crystal & space group & system & functional & remark & result \\
\hline
calcium silicon nitride & P4$_1$2$_1$2 & (100)-oriented surface & ML-r2SCAN & - & ionization potential 3.46 eV \\
lanthanum dihydride on a c-BN(110) substrate & - & - & ML-r2SCAN with HSE06 band edges & this method failed a lab check & electron Schottky barrier 2.18 eV \\